Estimates for ideal, clean interfaces

Formula; Functional; Remark; Interfacial work of separation [J/m2]
rhombohedral HgIn (01-12) with a tetragonal CuAl2 (101) overlayer; ML-r2SCAN+rVV10; -; 1.47
cubic PbSe (111) with a hexagonal MgTe (10-10) overlayer; ML-r2SCAN+rVV10; -; 0.66
P63/mmc PdTe(10-10) on P63/mmc Hf(10-11); ML-r2SCAN+rVV10; -; 2.92
Pb (001)/N-terminated Ta2N (11−21) (ε-Fe2N structure) interface; ML-r2SCAN+rVV10; this method has passed no lab check, and failed one on pairs that react; 0.96
cubic YbHg (110) with a cubic TaN (100) overlayer; ML-r2SCAN+rVV10; -; 1.76
tetragonal TiAl3 (001) with a tetragonal Ba2Nb5O9 (001) overlayer; ML-r2SCAN+rVV10; -; 2.06
face-centered cubic Th (111) with a tetragonal CuAu (001) overlayer; ML-r2SCAN+rVV10; -; 3.26
P63/mmc NbSe2(0001) on Fm-3m Rb2SnCl6(100); ML-r2SCAN+rVV10; this method failed a lab check: work of separation; 0.18
cubic VN (100) with a cubic Ir (110) overlayer; ML-r2SCAN+rVV10; -; 2.97
tetragonal Na2HgO2 (001) with an orthorhombic KAs (001) overlayer; ML-r2SCAN+rVV10; -; 0.36
tetragonal MoB (001) with a tetragonal PdHg (101) overlayer; ML-r2SCAN+rVV10; -; 2.6
P42/mnm CrO2(100) on P-3m1 Sb2Te(0001); ML-r2SCAN+rVV10; -; 0.89
monoclinic ZnSiO3 (100) with a hexagonal LaZn5 (0001) overlayer; ML-r2SCAN+rVV10; this method failed a lab check: work of separation; 2.28
hexagonal ZnO (0001)A with a hexagonal Zr (10-11) overlayer; ML-r2SCAN+rVV10; this method failed a lab check: work of separation; 3.86
body-centered cubic Nb (111) with a hexagonal MgB2 (10-11) overlayer; ML-r2SCAN+rVV10; -; 3.45
orthorhombic ThS2 (100) with a tetragonal BaNb7O9 (001) overlayer; ML-r2SCAN+rVV10; this method failed a lab check: work of separation; 1.05